Ca1 N2 O2 Si2 in Pbcn, N(Si) center, under the most favorable growth conditions for the defect | ML-r2SCAN with HSE06 band edges (remark: further charges may be stable) | E_f(q = +1, EF = E_VBM): 6.12 eV
calcium selenide (CaSe) in F-43m, Hᵢ center, under the most favorable growth conditions for the defect | ML-r2SCAN with HSE06 band edges (remark: further charges may be stable) | E_f(q = +1, EF = E_VBM): -0.11 eV
Cu1 Er3 S7 Sn1 in P6₃, F(S) center, under the most favorable growth conditions for the defect | ML-r2SCAN with HSE06 band edges (remark: further charges may be stable) | E_f(q = +1, EF = E_VBM): 0.04 eV
ordered Hg₀.₁₂₅Cd₀.₈₇₅Te in F-43m, Li(Cd) center, under the most favorable growth conditions for the defect | ML-r2SCAN+rVV10 with HSE06 band edges (remark: further charges may be stable) | E_f(q = +1, EF = E_VBM): 1.21 eV
orthorhombic lithium hexafluoroaluminate, vanadium dopant on a Li site, under the most favorable growth conditions for the defect | ML-r2SCAN with HSE06 band edges (remark: further charges may be stable) | E_f(q = +1, EF = E_VBM): -3.93 eV
Al1 Be1 La3 S7 in P6₃, Hᵢ center, under the most favorable growth conditions for the defect | ML-r2SCAN with HSE06 band edges (remark: further charges may be stable) | E_f(q = +1, EF = E_VBM): -0.14 eV
As1 O5 P1 in P2₁/c, Co(P) center, under the most favorable growth conditions for the defect | ML-r2SCAN with HSE06 band edges (remark: further charges may be stable) | E_f(q = +1, EF = E_VBM): 2.08 eV
Cu6TaVS8 in F-43m, S vacancy, in the growth that favours it most | ML-r2SCAN with HSE06 band edges (remark: further charges may be stable) | E_f(q = +1, EF = E_VBM): 2.09 eV
Ba2Ca(BO3)2 in R-3m, Ca vacancy, in the growth that favours it most | ML-r2SCAN with HSE06 band edges (remark: further charges may be stable) | E_f(q = +1, EF = E_VBM): 4.01 eV
ordered ZnSe₀.₂₅S₀.₇₅ in R3m, Co(Zn) center, under the most favorable growth conditions for the defect | ML-r2SCAN with HSE06 band edges (remark: further charges may be stable) | E_f(q = +1, EF = E_VBM): 0.05 eV
As2 Ba1 Sn2 in P4₂mc, N(As) center, under the most favorable growth conditions for the defect | ML-r2SCAN+rVV10 with HSE06 band edges (remark: further charges may be stable) | E_f(q = +1, EF = E_VBM): 2.51 eV
brownmillerite dicalcium aluminate, Si(Al) center, under the most favorable growth conditions for the defect | ML-r2SCAN with HSE06 band edges (remark: further charges may be stable) | E_f(q = +1, EF = E_VBM): -2.64 eV
ZnRh2O4 in Fd-3m, S on O's site, in the growth that favours it most | ML-r2SCAN with HSE06 band edges (remark: further charges may be stable) | E_f(q = +1, EF = E_VBM): 1.17 eV
F6 Sn1 Zr1 in P2/c, Sb(Sn) center, under the most favorable growth conditions for the defect | ML-r2SCAN+rVV10 with HSE06 band edges (remark: further charges may be stable) | E_f(q = +1, EF = E_VBM): -1.90 eV
Be1 Cd3 S4 in P-43m, Li(Cd) center, under the most favorable growth conditions for the defect | ML-r2SCAN with HSE06 band edges (remark: further charges may be stable) | E_f(q = +1, EF = E_VBM): 0.77 eV
SrTaF7 in P21/m, Co on Ta's site, in the growth that favours it most | ML-r2SCAN with HSE06 band edges (remark: further charges may be stable) | E_f(q = +1, EF = E_VBM): 1.21 eV
ordered Cd₀.₅Zn₀.₅Se in Cm, Cl(Se) center, under the most favorable growth conditions for the defect | ML-r2SCAN+rVV10 with HSE06 band edges (remark: further charges may be stable) | E_f(q = +1, EF = E_VBM): -0.85 eV
C₄H₄O₂N₂ in P-1, B(C) center, under the most favorable growth conditions for the defect | ML-r2SCAN with HSE06 band edges (remark: further charges may be stable) | E_f(q = +1, EF = E_VBM): 1.45 eV
Au2 Ba1 O8 Sr4 in I4/mmm, V(Au) center, under the most favorable growth conditions for the defect | ML-r2SCAN with HSE06 band edges (remark: further charges may be stable) | E_f(q = +1, EF = E_VBM): 3.37 eV
SnTe in Pnma, Cl on Te's site, in the growth that favours it most | ML-r2SCAN+rVV10 with HSE06 band edges (remark: further charges may be stable) | E_f(q = +1, EF = E_VBM): 0.19 eV
germanium diphosphide (GeP₂) in Pbam, C(P) center, under the most favorable growth conditions for the defect | ML-r2SCAN+rVV10 with HSE06 band edges (remark: further charges may be stable) | E_f(q = +1, EF = E_VBM): 2.69 eV
Ga1 In1 O3 in R-3, Mg(Ga) center, under the most favorable growth conditions for the defect | ML-r2SCAN with HSE06 band edges (remark: further charges may be stable) | E_f(q = +1, EF = E_VBM): 1.73 eV
Bi2 Cs3 O12 Ta3 in C2/m, Oᵢ center, under the most favorable growth conditions for the defect | ML-r2SCAN with HSE06 band edges (remark: further charges may be stable) | E_f(q = +1, EF = E_VBM): 0.82 eV
Co1 Te4 Zn3 in P-43m, Coᵢ center, under the most favorable growth conditions for the defect | ML-r2SCAN+rVV10 with HSE06 band edges (remark: further charges may be stable) | E_f(q = +1, EF = E_VBM): 0.93 eV